Estimates for ideal, clean interfaces

cubic PbTiO<sub>3</sub> (110) covered by cubic ScPt<sub>3</sub> (111) by ML-r2SCAN+rVV10 (remark: this method failed a lab check: work of separation) => interfacial work of separation 1.94 J m-2
Pm-3m SrHg(110) on R-3m HgIn(10-14) by ML-r2SCAN+rVV10 => interfacial work of separation 1.42 J m-2
orthorhombic LaFeO<sub>3</sub> (100) covered by PbFCl-type CaHBr (001) by ML-r2SCAN+rVV10 => interfacial work of separation 0.33 J m-2
Fm-3m Rb2O(110) on Pbcn AlTaO4(010) by ML-r2SCAN+rVV10 => interfacial work of separation 1.55 J m-2